Rough figures, taken from calculations and perturbed at random

[approximate HSE06 hybrid DFT] monoclinic hafnium dioxide, Cu–Al defect pair (Cuᵢ–Al_Hf): (0/-2) level relative to the valence band maximum = 5.01 eV